Estimated by a model fitted to DFT

c-boron nitride, C_{B}–Fᵢ complex / ML-HSE06 / binding energy (positive if they attract) (C_B(+1) + F_i(0) → C_B–F_i(+1)) 0.57 eV
bixbyite indium sesquioxide, Be_{In}–N_{O} complex / ML-estimated HSE06 (remark: shallow levels aren't counted) / transition level above valence band (+3/+2) 1.22 eV
theta-aluminium oxide, C_{O}–Sb_{Al} complex / ML-HSE06 / binding energy (positive if they attract) (Fermi level at mid-gap) 2.5 eV
C-type scandium(III) oxide, Cu_{Sc}–P_{Sc} complex / ML-HSE06 / binding energy (positive if they attract) (Cu_Sc(-2) + P_Sc(-2) → Cu_Sc–P_Sc(-4)) 0.01 eV